A machine-learned model estimated all of the following values to approximate the stated functional; they are not calculations or measurements. Some random noise has been added.

With exchange and correlation described by ML-r2SCAN, the work of separation for In(101) bonded to HfO2(001) (tetragonal zirconia structure) with N at a dose of 2.9e14 cm^-2 in between (remark: not checked against measurements) is 0.61 J/m².
The short answer is that the ML-r2SCAN segregation energy (best interface site versus semiconductor bulk, negative values favour pile-up) for the Zn interstitial at the interface that Si(111) forms with Ti3Pt5 (remark: an idealized interface) is -2.3 eV.
For the best-site segregation energy (interface minus semiconductor interior) for the F_i defect at the buried interface of amorphous Ca0.8Ge0.2O1.2-covered SiGe(001) (remark: an idealized interface; a learned potential made the glass), the ML-r2SCAN value is about -1.92 eV.
The ML-HSE06 value of the neutral-state binding energy for SnO with a single Li atom replacing Sn sitting right next to one Si atom in place of a host O atom is 1.13 eV.
At the ML-r2SCAN+rVV10 level, the relaxed separation energy per unit area for a film of Pd(001) on rock salt-type MgO(110) with 9.4e14 atoms/cm² of Cr at the interface (remark: this method failed a lab check: a work of adhesion's change between two substrates) is about 2.8 J/m2.
The neutral binding energy (referenced to the two isolated neutral defects, positive if pairing is favoured) that ML-HSE06 assigns to the Si-on-O substitution and interstitial N on neighbouring sites in SnO (P4/nmm) is 2.3 eV.
The entry for Sc at an interstitial site directly beside substitutional Ru on the Si site in Si records the ML-HSE06 pairing energy (isolated neutral defects minus neutral pair, positive if bound) as 1.7 eV.
Here the interfacial segregation energy for In on a host lattice site at the boundary between Si(111) and a film of ErBi (remark: an idealized interface) is given by ML-r2SCAN as about -1.24 eV.
Next is the 1NN complex of Cu substituting for In with substitutional Sb on the As site in In0.5Ga0.5As, with In and Ga in alternate (001) planes (the real alloy is mostly random), where ML-HSE06 puts the neutral-state binding energy at 0.1 eV.
When an interface between ZrSi2 (C49) and Ge(001) containing the Pt_i defect (remark: an idealized interface) is treated with ML-r2SCAN, the interface segregation energy (lowest-energy interface site minus semiconductor bulk site) is -1.9 eV.
The short answer is that the ML-HSE06 complex binding energy (sum of the two neutral formation energies minus that of the neutral pair) for cubic BN with Si occupying one N site sitting right next to the Ag-on-B substitution is 3.2 eV.
The ML-HSE06 prediction for the neutral-pair binding energy of Re at a site normally held by Ga and an interstitial Ta atom on neighbouring sites in GaAs is 2.0 eV.
This section concerns the N interstitial paired with one La atom in place of a host W atom at nearest-neighbour distance in WSe2 (P63/mmc) (remark: all defects neutral), whose defect-defect binding energy in ML-HSE06 is 1.2 eV.
Evaluating the interface segregation energy for interstitial Na at the interface of Er5Si3 on Si(001) (remark: an idealized interface) with ML-r2SCAN gives about -1.7 eV.
Next is substitutional Sb at the Mg/SiGe(110) interface (remark: an idealized interface), where ML-r2SCAN puts the interface segregation energy (referenced to the dopant inside the semiconductor, negative if the best interface site attracts it) at about -1.45 eV.
The ML-r2SCAN segregation energy per dopant atom for a single Mg atom replacing Si at an interface site in the LaRh2/SiGe(001) stack (remark: an idealized interface) is -1.7 eV.
Applied to Ba(110) on rock salt-type TiC(110) with a sheet density of 9.5e14 N atoms per cm² trapped beneath the film (remark: this method has passed no lab check, and failed one on pairs that react), ML-r2SCAN+rVV10 gives the impurity-modified work of separation as about 2.5 J/m2.
